Machine-learning estimates (not simulated directly):

We ran ML-r2SCAN meta-GGA on a (211) slab of cubic NbFeRu$_2$ in Fm-3m, #225 and found that its surface energy per unit area is 2.85 J/m^2. When a (110) slab of cubic K$_{16}$CsCaV$_8$Mn$_6$H$_{48}$ in Fm-3m, #225 is calculated with ML-r2SCAN+rVV10, the surface energy per unit area is 0.69 J/m^2. We ran ML-r2SCAN meta-GGA on a (131) slab of orthorhombic Sr$_3$Pb$_2$(BO$_3$)$_3$Br in C222$_1$, #20 and found that its surface energy per unit area is 0.62 J/m^2. When a (11-2) slab of monoclinic Fe$_{16}$Co$_4$CuAg$_2$Pd$_3$ in P2, #3 is calculated with ML-r2SCAN meta-GGA, the surface energy per unit area is 1.97 J/m^2. We ran ML-r2SCAN meta-GGA on the (001) surface of SrZn3As3 in Pmm2 and found that its surface energy per unit area is 0.49 J/m^2. When the (11-1) surface of Au2SbSe3 in Cm is calculated with ML-r2SCAN meta-GGA, the surface energy per unit area is 0.19 J/m^2. We ran ML-r2SCAN meta-GGA on a (101) slab of monoclinic KLi$_2$LaO$_3$ in P2$_1$/c, #14 and found that its surface energy per unit area is 0.60 J/m^2. We ran ML-r2SCAN meta-GGA on the (310) surface of Y2SbO5F in Pnma and found that its surface energy per unit area is 1.24 J/m^2.